| Crystal | Symmetry | Functional | Electron effective mass [m_e] |
|---|---|---|---|
| monoclinic manganese(IV) carbonate | P2<sub>1</sub>/c | ML-r2SCAN+U | 2.73 |
| tetragonal TlCuMgCdS<sub>4</sub> | I-4 | ML-r2SCAN+rVV10 | 0.154 |
| orthorhombic CaScAlS<sub>4</sub> | Imma | ML-r2SCAN | 0.36 |
| tetragonal Nd<sub>4</sub>S<sub>2</sub>O<sub>11</sub> | I4/mmm | ML-r2SCAN | 1.60 |
| tetragonal Cs<sub>2</sub>CuHgCl<sub>6</sub> | I4/mmm | ML-r2SCAN+rVV10 | 3.4 |
| trigonal Ge<sub>4</sub>Pb<sub>2</sub>Se<sub>3</sub>O<sub>9</sub> | P-31m | ML-r2SCAN | 0.44 |
| double perovskite Sr<sub>2</sub>YbSbO<sub>6</sub> | - | ML-r2SCAN | 30 |
| triclinic Tm<sub>2</sub>Sc<sub>2</sub>Ti<sub>3</sub>Se<sub>12</sub> | P-1 | ML-r2SCAN | 1.24 |